Estimates from a network trained on simulations for real and hypothetical materials (not first-principles results).

an ML model of a dielectric-dependent hybrid + SOC predicts that Sr0.5Ca0.5HfO3/NaSbO3 on SrTiO3(001) (remark: this method failed a lab check) has a VBM of Sr<sub>0.5</sub>Ca<sub>0.5</sub>HfO<sub>3</sub> relative to NaSbO<sub>3</sub> of 0.47 eV.
an ML model of a dielectric-dependent hybrid + SOC predicts that a BaSnO<sub>3</sub>/NaSbO<sub>3</sub> heterostructure, (001) orientation, at the in-plane lattice constant of KNbO<sub>3</sub> (remark: this method failed a lab check) has a VBM of BaSnO<sub>3</sub> relative to NaSbO<sub>3</sub> of 0.04 eV.
an ML model of a dielectric-dependent hybrid + SOC gives an AgNbO<sub>3</sub>/K<sub>0.5</sub>Ag<sub>0.5</sub>TaO<sub>3</sub> heterostructure, (001) orientation, at the in-plane lattice constant of LaGaO<sub>3</sub> (remark: this method failed a lab check) a VBM of AgNbO<sub>3</sub> relative to K<sub>0.5</sub>Ag<sub>0.5</sub>TaO<sub>3</sub> of 0.61 eV.
an ML model of a dielectric-dependent hybrid + SOC gives a β-Al<sub>0.25</sub>Ga<sub>1.75</sub>O<sub>3</sub>/β-Al<sub>0.75</sub>In<sub>0.5</sub>Ga<sub>0.75</sub>O<sub>3</sub> heterostructure, (010) orientation, at the in-plane lattice constant of β-Al<sub>0.75</sub>Ga<sub>1.25</sub>O<sub>3</sub> (remark: this method failed a lab check) a VBM of β-Al<sub>0.25</sub>Ga<sub>1.75</sub>O<sub>3</sub> relative to β-Al<sub>0.75</sub>In<sub>0.5</sub>Ga<sub>0.75</sub>O<sub>3</sub> of -0.07 eV.
an ML model of a dielectric-dependent hybrid + SOC predicts that a Ba<sub>0.5</sub>Ca<sub>0.5</sub>Zr<sub>0.75</sub>Ge<sub>0.25</sub>O<sub>3</sub>/KNbO<sub>3</sub> heterostructure, (001) orientation, at the in-plane lattice constant of LaAlO<sub>3</sub> (remark: this method failed a lab check) has a VBM of Ba<sub>0.5</sub>Ca<sub>0.5</sub>Zr<sub>0.75</sub>Ge<sub>0.25</sub>O<sub>3</sub> relative to KNbO<sub>3</sub> of -0.11 eV.
an ML model of a dielectric-dependent hybrid + SOC predicts that a KNbO<sub>3</sub>/LaAl<sub>0.75</sub>Lu<sub>0.25</sub>O<sub>3</sub> heterostructure, (001) orientation, at the in-plane lattice constant of LaAl<sub>0.75</sub>Lu<sub>0.25</sub>O<sub>3</sub> (remark: this method failed a lab check) has a VBM of KNbO<sub>3</sub> relative to LaAl<sub>0.75</sub>Lu<sub>0.25</sub>O<sub>3</sub> of -0.31 eV.
an ML model of a dielectric-dependent hybrid + SOC gives a NaSbO<sub>3</sub>/BaSnO<sub>3</sub> heterostructure, (001) orientation, at the in-plane lattice constant of LaInO<sub>3</sub> (remark: this method failed a lab check) a VBM of NaSbO<sub>3</sub> relative to BaSnO<sub>3</sub> of 0.11 eV.
an ML model of a dielectric-dependent hybrid + SOC predicts that a KTa<sub>0.75</sub>Nb<sub>0.25</sub>O<sub>3</sub>/BiSc<sub>0.5</sub>Lu<sub>0.5</sub>O<sub>3</sub> heterostructure, (001) orientation, at the in-plane lattice constant of SrTiO<sub>3</sub> (remark: this method failed a lab check) has a VBM of KTa<sub>0.75</sub>Nb<sub>0.25</sub>O<sub>3</sub> relative to BiSc<sub>0.5</sub>Lu<sub>0.5</sub>O<sub>3</sub> of -1.16 eV.
an ML model of a dielectric-dependent hybrid + SOC predicts that a BaZr<sub>0.75</sub>Ti<sub>0.25</sub>O<sub>3</sub>/BaSn<sub>0.25</sub>Ti<sub>0.75</sub>O<sub>3</sub> heterostructure, (001) orientation, at the in-plane lattice constant of LaInO<sub>3</sub> (remark: this method failed a lab check) has a VBM of BaZr<sub>0.75</sub>Ti<sub>0.25</sub>O<sub>3</sub> relative to BaSn<sub>0.25</sub>Ti<sub>0.75</sub>O<sub>3</sub> of -0.29 eV.
an ML model of a dielectric-dependent hybrid + SOC gives a β-Al<sub>1.25</sub>Ga<sub>0.75</sub>O<sub>3</sub>/β-In<sub>0.25</sub>Ga<sub>1.75</sub>O<sub>3</sub> heterostructure, (001) orientation, at the in-plane lattice constant of β-Ga<sub>2</sub>O<sub>3</sub> (remark: this method failed a lab check) a VBM of β-Al<sub>1.25</sub>Ga<sub>0.75</sub>O<sub>3</sub> relative to β-In<sub>0.25</sub>Ga<sub>1.75</sub>O<sub>3</sub> of -0.19 eV.
an ML model of a dielectric-dependent hybrid + SOC gives β-Ga2O3/β-Al1.5Y0.5O3 on β-Al1.5Ga0.5O3(001) (remark: this method failed a lab check) a VBM of β-Ga<sub>2</sub>O<sub>3</sub> relative to β-Al<sub>1.5</sub>Y<sub>0.5</sub>O<sub>3</sub> of 0.22 eV.
an ML model of a dielectric-dependent hybrid + SOC gives β-Al1.5In0.5O3/β-Al0.75In0.5Ga0.75O3 on β-Ga2O3(001) (remark: this method failed a lab check) a VBM of β-Al<sub>1.5</sub>In<sub>0.5</sub>O<sub>3</sub> relative to β-Al<sub>0.75</sub>In<sub>0.5</sub>Ga<sub>0.75</sub>O<sub>3</sub> of -0.38 eV.
an ML model of a dielectric-dependent hybrid + SOC predicts that a Ca<sub>0.5</sub>Pb<sub>0.5</sub>HfO<sub>3</sub>/PbZrO<sub>3</sub> heterostructure, (001) orientation, at the in-plane lattice constant of BaZr<sub>0.25</sub>Ge<sub>0.75</sub>O<sub>3</sub> (remark: this method failed a lab check) has a VBM of Ca<sub>0.5</sub>Pb<sub>0.5</sub>HfO<sub>3</sub> relative to PbZrO<sub>3</sub> of 0.27 eV.
an ML model of a dielectric-dependent hybrid + SOC predicts that a SrZr<sub>0.25</sub>Ge<sub>0.75</sub>O<sub>3</sub>/LaAl<sub>0.5</sub>In<sub>0.5</sub>O<sub>3</sub> heterostructure, (001) orientation, at the in-plane lattice constant of KTa<sub>0.5</sub>Sb<sub>0.5</sub>O<sub>3</sub> (remark: this method failed a lab check) has a VBM of SrZr<sub>0.25</sub>Ge<sub>0.75</sub>O<sub>3</sub> relative to LaAl<sub>0.5</sub>In<sub>0.5</sub>O<sub>3</sub> of 0.13 eV.
an ML model of a dielectric-dependent hybrid + SOC gives CaHfO3/LaGaO3 on SrSn0.5Ti0.5O3(001) (remark: this method failed a lab check) a VBM of CaHfO<sub>3</sub> relative to LaGaO<sub>3</sub> of -0.33 eV.
an ML model of a dielectric-dependent hybrid + SOC gives β-Al0.25In0.5Ga1.25O3/β-Al1.5In0.25Ga0.25O3 on β-Ga2O3(001) (remark: this method failed a lab check) a VBM of β-Al<sub>0.25</sub>In<sub>0.5</sub>Ga<sub>1.25</sub>O<sub>3</sub> relative to β-Al<sub>1.5</sub>In<sub>0.25</sub>Ga<sub>0.25</sub>O<sub>3</sub> of 0.48 eV.
an ML model of a dielectric-dependent hybrid + SOC predicts that KTaO3/La0.5Bi0.5ScO3 on SrTiO3(001) (remark: this method failed a lab check) has a VBM of KTaO<sub>3</sub> relative to La<sub>0.5</sub>Bi<sub>0.5</sub>ScO<sub>3</sub> of -1.18 eV.
an ML model of a dielectric-dependent hybrid + SOC gives β-Al0.5In0.5GaO3/β-Al0.75Ga1.25O3 on β-Al1.5In0.5O3(001) (remark: this method failed a lab check) a VBM of β-Al<sub>0.5</sub>In<sub>0.5</sub>GaO<sub>3</sub> relative to β-Al<sub>0.75</sub>Ga<sub>1.25</sub>O<sub>3</sub> of 0.27 eV.
an ML model of a dielectric-dependent hybrid + SOC predicts that a KTa<sub>0.5</sub>Sb<sub>0.5</sub>O<sub>3</sub>/SrHf<sub>0.25</sub>Ti<sub>0.75</sub>O<sub>3</sub> heterostructure, (001) orientation, at the in-plane lattice constant of K<sub>0.5</sub>Ag<sub>0.5</sub>TaO<sub>3</sub> (remark: this method failed a lab check) has a VBM of KTa<sub>0.5</sub>Sb<sub>0.5</sub>O<sub>3</sub> relative to SrHf<sub>0.25</sub>Ti<sub>0.75</sub>O<sub>3</sub> of -0.60 eV.
an ML model of a dielectric-dependent hybrid + SOC gives a KNbO<sub>3</sub>/SrSn<sub>0.5</sub>Ti<sub>0.5</sub>O<sub>3</sub> heterostructure, (001) orientation, at the in-plane lattice constant of SrZr<sub>0.5</sub>Hf<sub>0.5</sub>O<sub>3</sub> (remark: this method failed a lab check) a VBM of KNbO<sub>3</sub> relative to SrSn<sub>0.5</sub>Ti<sub>0.5</sub>O<sub>3</sub> of 0.50 eV.
an ML model of a dielectric-dependent hybrid + SOC predicts that a K<sub>0.5</sub>Na<sub>0.5</sub>TaO<sub>3</sub>/SrTiO<sub>3</sub> heterostructure, (001) orientation, at the in-plane lattice constant of LaScO<sub>3</sub> (remark: this method failed a lab check) has a VBM of K<sub>0.5</sub>Na<sub>0.5</sub>TaO<sub>3</sub> relative to SrTiO<sub>3</sub> of -0.34 eV.
an ML model of a dielectric-dependent hybrid + SOC predicts that a β-AlY<sub>0.25</sub>Ga<sub>0.75</sub>O<sub>3</sub>/β-Al<sub>1.25</sub>In<sub>0.25</sub>Ga<sub>0.5</sub>O<sub>3</sub> heterostructure, (010) orientation, at the in-plane lattice constant of β-Al<sub>0.25</sub>Ga<sub>1.75</sub>O<sub>3</sub> (remark: this method failed a lab check) has a VBM of β-AlY<sub>0.25</sub>Ga<sub>0.75</sub>O<sub>3</sub> relative to β-Al<sub>1.25</sub>In<sub>0.25</sub>Ga<sub>0.5</sub>O<sub>3</sub> of 0.10 eV.
an ML model of a dielectric-dependent hybrid + SOC predicts that a β-Al<sub>0.25</sub>Ga<sub>1.75</sub>O<sub>3</sub>/β-Al<sub>1.25</sub>In<sub>0.25</sub>Ga<sub>0.5</sub>O<sub>3</sub> heterostructure, (010) orientation, at the in-plane lattice constant of β-Al<sub>1.25</sub>In<sub>0.25</sub>Ga<sub>0.5</sub>O<sub>3</sub> (remark: this method failed a lab check) has a VBM of β-Al<sub>0.25</sub>Ga<sub>1.75</sub>O<sub>3</sub> relative to β-Al<sub>1.25</sub>In<sub>0.25</sub>Ga<sub>0.5</sub>O<sub>3</sub> of 0.18 eV.
an ML model of a dielectric-dependent hybrid + SOC gives a KNbO<sub>3</sub>/YLuO<sub>3</sub> heterostructure, (001) orientation, at the in-plane lattice constant of K<sub>0.5</sub>Na<sub>0.5</sub>Ta<sub>0.75</sub>Nb<sub>0.25</sub>O<sub>3</sub> (remark: this method failed a lab check) a VBM of KNbO<sub>3</sub> relative to YLuO<sub>3</sub> of -0.34 eV.
an ML model of a dielectric-dependent hybrid + SOC predicts that a KNbO<sub>3</sub>/LaLuO<sub>3</sub> heterostructure, (001) orientation, at the in-plane lattice constant of KSbO<sub>3</sub> (remark: this method failed a lab check) has a VBM of KNbO<sub>3</sub> relative to LaLuO<sub>3</sub> of -0.42 eV.
an ML model of a dielectric-dependent hybrid + SOC gives a SrSnO<sub>3</sub>/KTaO<sub>3</sub> heterostructure, (001) orientation, at the in-plane lattice constant of KTaO<sub>3</sub> (remark: this method failed a lab check) a VBM of SrSnO<sub>3</sub> relative to KTaO<sub>3</sub> of -0.44 eV.
an ML model of a dielectric-dependent hybrid + SOC predicts that a BaHf<sub>0.75</sub>Ti<sub>0.25</sub>O<sub>3</sub>/NaTaO<sub>3</sub> heterostructure, (001) orientation, at the in-plane lattice constant of CaZrO<sub>3</sub> (remark: this method failed a lab check) has a VBM of BaHf<sub>0.75</sub>Ti<sub>0.25</sub>O<sub>3</sub> relative to NaTaO<sub>3</sub> of -0.11 eV.
an ML model of a dielectric-dependent hybrid + SOC predicts that K0.5Na0.5TaO3/Ca0.5Pb0.5SnO3 on PbSnO3(001) (remark: this method failed a lab check) has a VBM of K<sub>0.5</sub>Na<sub>0.5</sub>TaO<sub>3</sub> relative to Ca<sub>0.5</sub>Pb<sub>0.5</sub>SnO<sub>3</sub> of -0.60 eV.
an ML model of a dielectric-dependent hybrid + SOC predicts that a β-Al<sub>0.75</sub>Ga<sub>1.25</sub>O<sub>3</sub>/β-AlGaO<sub>3</sub> heterostructure, (010) orientation, at the in-plane lattice constant of β-Al<sub>1.25</sub>In<sub>0.25</sub>Ga<sub>0.5</sub>O<sub>3</sub> (remark: this method failed a lab check) has a VBM of β-Al<sub>0.75</sub>Ga<sub>1.25</sub>O<sub>3</sub> relative to β-AlGaO<sub>3</sub> of 0.03 eV.
an ML model of a dielectric-dependent hybrid + SOC gives a β-AlIn<sub>0.5</sub>Ga<sub>0.5</sub>O<sub>3</sub>/β-Al<sub>0.75</sub>Ga<sub>1.25</sub>O<sub>3</sub> heterostructure, (001) orientation, at the in-plane lattice constant of β-Al<sub>0.75</sub>Ga<sub>1.25</sub>O<sub>3</sub> (remark: this method failed a lab check) a VBM of β-AlIn<sub>0.5</sub>Ga<sub>0.5</sub>O<sub>3</sub> relative to β-Al<sub>0.75</sub>Ga<sub>1.25</sub>O<sub>3</sub> of 0.20 eV.
an ML model of a dielectric-dependent hybrid + SOC predicts that a KNbO<sub>3</sub>/LaLu<sub>0.75</sub>Y<sub>0.25</sub>O<sub>3</sub> heterostructure, (001) orientation, at the in-plane lattice constant of BiScO<sub>3</sub> (remark: this method failed a lab check) has a VBM of KNbO<sub>3</sub> relative to LaLu<sub>0.75</sub>Y<sub>0.25</sub>O<sub>3</sub> of -0.20 eV.
an ML model of a dielectric-dependent hybrid + SOC predicts that a KTa<sub>0.75</sub>Nb<sub>0.25</sub>O<sub>3</sub>/NaSbO<sub>3</sub> heterostructure, (001) orientation, at the in-plane lattice constant of LaAlO<sub>3</sub> (remark: this method failed a lab check) has a VBM of KTa<sub>0.75</sub>Nb<sub>0.25</sub>O<sub>3</sub> relative to NaSbO<sub>3</sub> of 0.88 eV.